Surrogate-model predictions

## rutile RuO₂(100) deposited on α-Al(110)
ML-estimated r2SCAN+rVV10 results
ideal work of separation (W_sep): 5.46 J m⁻²

## interface between Sn(100) and WSi₂(110)
ML-estimated r2SCAN+rVV10 results
remark: this method has passed no lab check, and failed one on pairs that react
separation work: 1.76 J m⁻²

## tetragonal ZrO₂(001) deposited on orthorhombic LiC(011)
ML-estimated r2SCAN+rVV10 results
ideal work of separation (W_sep): 0.84 J m⁻²

## Fddd SrN6(113) on I-42d CuGaS2(101)
ML-estimated r2SCAN+rVV10 results
ideal work of separation (W_sep): 0.58 J m⁻²

## hexagonal ZrNi₃(101̄0) deposited on hexagonal Re(101̄0)
ML-estimated r2SCAN+rVV10 results
ideal work of separation (W_sep): 5.76 J m⁻²

## Pm-3m BaMoO3(110) on Cmcm CsCuO(110)
ML-estimated r2SCAN+rVV10 results
remark: this method failed a lab check: work of separation
ideal work of separation (W_sep): 0.39 J m⁻²

## Pm-3m YPd3(100) on I4/mmm Ba2SnO4(001)
ML-estimated r2SCAN+rVV10 results
remark: this method failed a lab check: work of separation
ideal work of separation (W_sep): 1.92 J m⁻²

## monoclinic Cu₂SiSe₃(010) deposited on cubic BN(110)
ML-estimated r2SCAN+rVV10 results
ideal work of separation (W_sep): 0.3 J m⁻²

## cubic V₃Si(100) deposited on cubic Co₂MnSi(110)
ML-estimated r2SCAN+rVV10 results
ideal work of separation (W_sep): 4.13 J m⁻²

## hexagonal MoTe₂(0001) deposited on rhombohedral Ba₂PCl(0001)
ML-estimated r2SCAN+rVV10 results
ideal work of separation (W_sep): 0.16 J m⁻²

## tetragonal Ga₂AsP(100) [zincblende (110)] deposited on cubic SrF₂(110)
ML-estimated r2SCAN+rVV10 results
ideal work of separation (W_sep): 0.84 J m⁻²

## tetragonal MoO₂(101) deposited on hexagonal perovskite Ba₅Ta₄O₁₅(0001)
ML-estimated r2SCAN+rVV10 results
remark: this method failed a lab check: work of separation
ideal work of separation (W_sep): 0.66 J m⁻²